Approximate values from a learned model for materials that may not exist (not first-principles results).

We ran ML-r²SCAN+rVV10 on Se2O3F2 (P-1) and found that its highest longitudinal phonon frequency at gamma is 910 cm-1. We ran ML-r²SCAN+rVV10 on AgInTe2(110) (I-42d) on a ScPtSb(110) (F-43m) substrate, lattice match 2 and found that its shortest distance across is 2.68 Å.